Estimates, from a fitted model

Columns: ML-estimated melting point [K]; ML-estimated shear modulus [GPa]; ML-estimated bulk modulus [GPa]; ML-estimated elastic modulus [GPa]; ML-estimated highest optical phonon frequency [cm-1]
BaCu3Cl8 = 725 10 24.1 27.2 340
CaEu2O4 (space group I41/amd) = 2238 58 124 149 550
cobalt(III) chloride (CoCl3) = 515 14 23.1 35.1 380
Li5Al2 = 745 18 27.7 42.0 420
ZrGaNi = 1535 78 149 205 260
Gd2SeBr4 (space group C2/c) = 1123 16 33.9 40.7 210
GaOF (space group R-3m) = 1673 70 133 183 750
Cs3SmCl6 = 1111 7.0 15.3 18.3 250
PrSi6 = 1255 50 91 123 470
Cr3.5Pt0.5 = 1891 100 206 263 320
Li2CdIrBr7 = 717 9 20.4 22.9 300
Na3GdSn2Br14 = 602 5.5 12.7 14.1 240
Dy26Ru8Sb9 (space group P4/mbm) = 1548 34 71 91 200
CuMn3Ge2 = 1158 59 89 148 290
Ca2BeF6 = 1210 33 71 82 710
Cs2DyI5 = 971 5.7 10.9 14.6 140
YRu = 1854 46 118 119 200
SiAu = 958 38 113 106 360
Sm26Cu8Sn9 = 1287 29 54 74 160
CdTeRuO6 = 1292 47 125 129 720
ErHg3 = 1088 20 73 56 130
NdHO2 = 1533 40 94 105 2400
Na3Mn4O14 = 625 13 26.3 33.1 900
GdBi3 (space group Pm-3m) = 1127 16 52 44.6 110
LiSi2 = 1113 38 64 91 470
Sr2Hg = 1006 11 22.2 27.0 100
Cs2ZnF4 (space group Pnma) = 849 12 25.6 29.7 460
thionyl fluoride (SOF2) (space group Pca21) = 159 3.7 5.9 9.2 1200
Cs2LaBr5 = 987 7.5 14.5 19.3 150
Ru1.74Rb0.26 = 1855 78 169 205 270
Os0.99Ru0.01 = 3276 280 409 667 220
Al5O3 = 1601 78 125 189 560